- amorphous germanium-selenium-sulfur (18 at.% Ge, 66 at.% Se and 16 at.% S): ML-r²SCAN+D3 (remark: a learned potential made the glass) estimated bandgap without tail states 1.85 eV
- LiYGe in Pnma, No. 62: ML-hybrid DFT (HSE06) estimated E$_{gap}$ 0.05 eV
- BaCa2Y8As2Rh2 in I4/mmm: ML-DFT (r2SCAN) plasma frequency ω$_p$ 1.90 eV
- TaTe$_2$ (20-1) [C2/m] on a SrTe (100) [Fm-3m] substrate: ML-r²SCAN+rVV10 (remark: this method failed a lab check) work of separation 0.34 J/m^2
- Cu$_2$SrSiO$_5$ in C2/m, No. 12: ML-r²SCAN+U shear modulus 43.8 GPa
- ThTe$_3$ (2L): ML-r²SCAN+rVV10 (remark: this method failed a lab check) work of separation 0.294 J/m^2
- SrSb$_4$(100) surface in I4/mmm, No. 139: ML-DFT (r2SCAN) work function Φ 4.02 eV
- BaAl$_2$SiO$_6$ in R32, No. 155: ML-hybrid DFT (HSE06) optical permittivity ε$_{opt}$ 2.75